# ML estimates for known or invented materials

Ga₀.₃₁₂₅Al₀.₆₈₇₅Sb/GaSb₀.₉₃₇₅As₀.₀₆₂₅ interface on a (001) InAs substrate by ML-HSE06 with spin–orbit coupling (remark: this method failed a lab check) -> band offset VBM(Al₀.₆₈₇₅Ga₀.₃₁₂₅Sb) − VBM(GaAs₀.₀₆₂₅Sb₀.₉₃₇₅) -0.27 eV
Fe1 S2 Tl1 in C2/m, neutral Va_{S}, at the S-rich extreme by ML-r2SCAN -> formation energy 2.17 eV
Mo(110) on a Sr-ended orthorhombic perovskite-type SrSnO₃(010) substrate by ML-r²SCAN+rVV10 with HSE06 band edges -> Schottky barrier to the conduction band -0.13 eV
Sn1 Th1 in Pnma by ML-r²SCAN+rVV10 -> estimated band gap Eg 0.00 eV
LaGaO3 in R-3c by ML-HSE06 -> ε∞ 4.34
Bi2 Mg1 Se4(100) slab in Pnma by ML-r2SCAN -> ionization energy 5.53 eV
Hf2 In1 P2 Sc1 Se12 in P1 by ML-r²SCAN+rVV10 -> conduction-band effective mass 0.90 m0
Ba15ThRu16O48 in R3 by ML-B3LYP -> formation energy per atom -2.03 eV/atom